Estimated by a model fitted to DFT

surrogate r²SCAN+rVV10 gives tetragonal Ag$_2$BaGeS$_4$ (110) on a rhombohedral NaLuS$_2$ (10$\bar{1}$4) substrate a work of separation W$_{sep}$ of 0.64 J/m². surrogate r²SCAN+rVV10 gives antifluorite-structured Na$_2$O (111) with a RuAl (110) overlayer (remark: this method failed a lab check: a work of adhesion's change between two substrates) a work of separation W$_{sep}$ of 0.59 J/m². surrogate r²SCAN+rVV10 predicts that cubic Cu (100) on a hexagonal Re (0001) substrate has a work of separation W$_{sep}$ of 3.95 J/m². surrogate r²SCAN+rVV10 predicts that hexagonal Sr (0001) on a cubic LuRh$_2$ (110) substrate has a work of separation W$_{sep}$ of 2.58 J/m². surrogate r²SCAN+rVV10 predicts that R32 Ni3Se2(01-12) on P21/c As2Se3(010) (remark: this method failed a lab check: work of separation) has a work of separation W$_{sep}$ of 0.45 J/m². surrogate r²SCAN+rVV10 gives cubic NiMnSb (110) on a trigonal PtSe$_2$ (0001) substrate a work of separation W$_{sep}$ of 0.91 J/m². surrogate r²SCAN+rVV10 predicts that rock salt-structured VN (001) with a Cu (001) overlayer (remark: this method has passed no lab check, and failed one on pairs that react) has a work of separation W$_{sep}$ of 1.87 J/m². surrogate r²SCAN+rVV10 gives monoclinic TiO (201) on a cubic Mo (110) substrate a work of separation W$_{sep}$ of 3.3 J/m².